Estimates, from a fitted model

RT ML-estimated Young modulus of intermetallic Ca7Cu3: 27.1 GPa
Just to confirm, the room-temperature ML-estimated Young modulus of intermetallic Nb2AlRh (P63/mmc) is 207 gigapascals.
Ti2CSe -> ML-estimated tensile modulus: 262 GPa